ML estimates for materials that may not exist (not first-principles results).

- monoclinic La4Nd2S9O36 in C2/c, at a temperature of 300 K: ML-r²SCAN lattice thermal conductivity along the c axis 0.86 W/m-K
- hexagonal SrSb in P-62m, at a temperature of 300 K: ML-r2SCAN+rVV10 lattice thermal conductivity along the c axis 3.32 W/m-K
- monoclinic RuSbO5 in C2/c, at a temperature of 300 K: ML-r2SCAN+U lattice thermal conductivity along the c axis 21.1 W/m-K
- monoclinic CsRb2V2Fe2O11 in P2/c, at a temperature of 300 K: ML-r2SCAN+U lattice thermal conductivity along the c axis 1.05 W/m-K
- orthorhombic Mg3CaS4 in Cmmm, at a temperature of 300 K: ML-r2SCAN+rVV10 lattice thermal conductivity along the c axis 7.2 W/m-K
- orthorhombic Cd2Sb2S4IBr in Pnma, at a temperature of 300 K: ML-r²SCAN lattice thermal conductivity along the c axis 0.47 W/m-K
- tetragonal BaBe15Zn6TeO25 in P4/mmm, at a temperature of 300 K: ML-r²SCAN lattice thermal conductivity along the c axis 9.7 W/m-K
- orthorhombic BaMnSnS4 in Fdd2, at a temperature of 300 K: ML-r²SCAN lattice thermal conductivity along the c axis 1.11 W/m-K
- tetragonal barium orthostannate in I4/mmm, at a temperature of 300 K: ML-r²SCAN lattice thermal conductivity along the c axis 5.1 W/m-K
- orthorhombic strontium tetraborate in Cmcm, at a temperature of 300 K: ML-r2SCAN+U lattice thermal conductivity along the c axis 17.6 W/m-K
- trigonal K5Ba4FeBiO10 in P-3, at a temperature of 300 K: ML-r2SCAN+U lattice thermal conductivity along the c axis 1.35 W/m-K
- monoclinic Ba2YAg5Se6 in C2/m, at a temperature of 300 K: ML-r2SCAN+rVV10 lattice thermal conductivity along the c axis 0.52 W/m-K
- trigonal GdAlTeO6 in P-31c, at a temperature of 300 K: ML-r2SCAN+U lattice thermal conductivity along the c axis 8.7 W/m-K
- monoclinic NiAlO(PO4) in P2_1, at a temperature of 300 K: ML-r2SCAN+U lattice thermal conductivity along the c axis 5.6 W/m-K
- MoTeSe in P-3m1, at 300 K: ML-r2SCAN+rVV10 lattice thermal conductivity along the c axis 1.59 W/m-K
- triclinic Sr2MgCoO2Se2 in P-1, at a temperature of 300 K: ML-r²SCAN lattice thermal conductivity along the c axis 2.48 W/m-K
- triclinic RbHfAsS in P1, at a temperature of 300 K: ML-r2SCAN+rVV10 lattice thermal conductivity along the c axis 1.65 W/m-K
- Ba4Al2CuMoPtO11 in P3m1, at 300 K: ML-r²SCAN lattice thermal conductivity along the c axis 1.92 W/m-K
- triclinic LuMnGeO5 in P-1, at a temperature of 300 K: ML-r2SCAN+U lattice thermal conductivity along the c axis 3.8 W/m-K
- hexagonal SrIn2P2 in P6_3/mmc, at a temperature of 300 K: ML-r2SCAN+rVV10 lattice thermal conductivity along the c axis 6.3 W/m-K
- orthorhombic Ni5Cr2O8 in Immm, at a temperature of 300 K: ML-r2SCAN+U lattice thermal conductivity along the c axis 22.3 W/m-K
- monoclinic Ag2CdSnO3S in Cm, at a temperature of 300 K: ML-r2SCAN+rVV10 lattice thermal conductivity along the c axis 0.68 W/m-K
- orthorhombic CaHg2CdSe4 in Pmna, at a temperature of 300 K: ML-r2SCAN+rVV10 lattice thermal conductivity along the c axis 0.41 W/m-K
- monoclinic Rb2BiMnO4 in P2_1/m, at a temperature of 300 K: ML-r2SCAN+U lattice thermal conductivity along the c axis 1.66 W/m-K
- Sr3ScRhO6 in R-3c, at 300 K: ML-r²SCAN lattice thermal conductivity along the c axis 10.1 W/m-K
- rhombohedral KGa2S3F7 in R-3m, at a temperature of 300 K: ML-r²SCAN lattice thermal conductivity along the c axis 0.73 W/m-K
- Cs2AgAs in Cmcm, at 300 K: ML-r2SCAN+rVV10 lattice thermal conductivity along the c axis 0.80 W/m-K
- orthorhombic RuBi2 in Pnnm, at a temperature of 300 K: ML-r²SCAN lattice thermal conductivity along the c axis 10.6 W/m-K
- triclinic YZn5HSeO6 in P-1, at a temperature of 300 K: ML-r²SCAN lattice thermal conductivity along the c axis 3.41 W/m-K
- KBiP2O6 in P21, at 300 K: ML-r²SCAN lattice thermal conductivity along the c axis 0.88 W/m-K
- rhombohedral magnesium hexafluorozirconate in R-3, at a temperature of 300 K: ML-r2SCAN+U lattice thermal conductivity along the c axis 3.40 W/m-K
- monoclinic CaVF4 in C2/m, at a temperature of 300 K: ML-r²SCAN lattice thermal conductivity along the c axis 7.8 W/m-K